Surrogate-model predictions

Task: estimate the ML-estimated DFT-HSE06 result for the (Ta(Hf)–Li(i)) defect complex in baddeleyite-type HfO2.
Answer: binding energy (positive if they attract) (Ta_Hf(+1) + Li_i(+1) → Ta_Hf–Li_i(+2)) -0.13 eV

Q: What does surrogate DFT-HSE06 give for the (F(N)–Se(N)) defect complex in GaN?
A: The binding energy (positive if they attract) (F_N(0) + Se_N(+1) → F_N–Se_N(+1)) is 0.71 eV.